Machine-learning estimates for real and hypothetical materials (not simulated directly):

At the ML-r²SCAN+rVV10 level, W(110) on TaC(110) (rock salt structure) shows an interface spacing of 2.0 angstrom.

According to ML-r²SCAN+rVV10, a Zn(0001) coating on corundum-structured In2O3(0001) has an interface spacing of 2.1 angstrom.

At the ML-r²SCAN+rVV10 level, an Ir(111) coating on TaN-terminated Ta2N(10−11) shows an interface spacing of 2.0 angstrom.

At the ML-r²SCAN+rVV10 level, Ag(111) on SrMoO4(112) (scheelite structure) shows an interface spacing of 1.8 angstrom.

At the ML-r²SCAN+rVV10 level, a RuAl(110) coating on ZrN(110) shows an interface spacing of 2.2 angstrom.

At the ML-r²SCAN+rVV10 level, V(110) on Sr-ended SrHfO3(010) (orthorhombic perovskite structure) shows an interface spacing of 2.4 angstrom.

At the ML-r²SCAN+rVV10 level, an Ir(001) coating on MgSiN2(010) shows an interface spacing of 1.8 angstrom.

According to ML-r²SCAN+rVV10, an Au(111) coating on CaMoO4(001) has an interface spacing of 2.6 angstrom.